README: all listed values are machine-learned estimates of what the stated method would give and should not be cited as calculations or measurements. Some random noise has been added.

Entry for the Al(001)/SrVO3(110) (cubic perovskite structure) boundary decorated with C at an areal density of 10.5 nm^-2 (remark: not checked against measurements): ML-estimated r2SCAN film-substrate work of separation (including relaxation, with the impurity remaining on the surface where it is more stable) = 1.1 J/m2.
System: an overlayer of Rh(111) on orthorhombic perovskite-type SrHfO3(001) with 1.1e15 B atoms per square centimetre at the buried interface (remark: not checked against measurements); functional: ML-estimated r2SCAN; relaxed interfacial work of separation: 2.14 J/m2.
Estimated work of adhesion (energy per area to part the interface into relaxed surfaces, leaving the impurity where the energy is lower) for an overlayer of Au(111) on TaSi2(10-11) (C40 structure) with 8.1e14 atoms/cm² of N at the buried interface (remark: not checked against measurements) (ML-estimated r2SCAN): about 1.19 J/m2.
Modelling Ru(0001) deposited over H at a dose of 1.9e14 cm^-2 on B-ended VB2(0001) (aluminium diboride structure) (remark: this method has passed no lab check, and failed one on pairs that react) with ML-estimated r2SCAN+rVV10, one finds that the work of separation (relaxed, with the impurity staying on whichever surface gives the lower energy) is 4.41 J/m².
Within ML-estimated r2SCAN, the relaxed separation energy per unit area for TiO2-ended SrTiO3(001) (cubic perovskite structure) coated with Mo(110), with Cl at a coverage of 0.56 ML at the boundary (remark: not checked against measurements) comes to 0.16 J/m2.
Method: ML-estimated r2SCAN; property: work of separation; structure: a layer of Pb(111) on a substrate of rock salt-type MgO(110) with C at an areal density of 6.7 nm^-2 sandwiched between them (remark: not checked against measurements); value: about 0.2 J/m².
For the work of adhesion (energy per area to part the interface into relaxed surfaces, leaving the impurity where the energy is lower) of Au(111) in contact with TaSi2(10-11) (C40 structure) across an interface containing N impurities at 8.1e14 cm⁻² (remark: this method has passed no lab check, and failed one on pairs that react), ML-estimated r2SCAN+rVV10 yields 1.52 J/m².
The ML-estimated r2SCAN+rVV10 number for the work of separation of the Ag(111)/La2SiO5(-101) (X1 oxyorthosilicate structure) stack with an amount of Si equivalent to 2/3 ML between the layers (remark: this method failed a lab check: a work of adhesion's change between two substrates) is 1.00 J/m².
At the ML-estimated r2SCAN+rVV10 level, the interfacial work of separation for the Rh(001)/tetragonal zirconia-type HfO2(001) interface with an amount of N equivalent to 0.44 ML (remark: this method failed a lab check: a work of adhesion's change between two substrates) is about 1.2 J/m².
Within ML-estimated r2SCAN, the relaxed film-substrate work of separation for Cu(111) on corundum-type In2O3(0001) with 7.6e14 atoms/cm² of Cr trapped beneath the film (remark: not checked against measurements) comes to about 2.1 J/m2.
Within the ML-estimated r2SCAN+rVV10 approximation, the relaxed separation work for the Ag(111)/anti-rutile-type Ti2N(101) stack with S at a coverage of 1/2 ML between the layers (remark: this method has passed no lab check, and failed one on pairs that react) takes the value about 0.9 J/m2.
Note on Mo(110) in contact with tetragonal zirconia-type ZrO2(101) across an interface containing 5.9e14 atoms/cm² of S (remark: not checked against measurements): relaxed interfacial work of separation with ML-estimated r2SCAN is 0.2 J/m².
Applied to Na(110) on SrF2(111) (fluorite structure) with H at 0.83 monolayer coverage trapped beneath the film (remark: not checked against measurements), ML-estimated r2SCAN gives the work of separation as about 0.9 J/m2.
The work of separation (relaxed, with the impurity staying on whichever surface gives the lower energy) that ML-estimated r2SCAN+rVV10 assigns to a film of Ba(110) on Y-ended YB2(11-21) (aluminium diboride structure) with Cr at 5.8 atoms per nm² at the interface (remark: this method has passed no lab check, and failed one on pairs that react) is 1.5 J/m2.
For the CoAl(110)/Ta-ended TaN(10-11) (tungsten carbide structure) stack with Mg at 6.7 atoms per nm² between the layers (remark: this method has passed no lab check, and failed one on pairs that react), we find the ML-estimated r2SCAN+rVV10 relaxed separation work to be 1.99 J/m2.
ML-estimated r2SCAN puts the film-substrate work of separation (including relaxation, with the impurity remaining on the surface where it is more stable) for the Bi(0001)/MnP-type NiSi(111) interface after the addition of Cl at 12.3 atoms per nm² (remark: not checked against measurements) at 0.91 J/m2.
As for an overlayer of Ni(111) on VN(110) (rock salt structure) with 5.1e14 atoms/cm² of H at the buried interface (remark: not checked against measurements), the interfacial work of separation with ML-estimated r2SCAN comes out at about 2.7 J/m2.
For Ag(001) bonded to MoB2(10-14) (rhombohedral MoB2 structure) with an amount of F equivalent to 0.67 ML in between (remark: not checked against measurements), the relaxed separation work at the ML-estimated r2SCAN level of theory is 0.65 J/m².
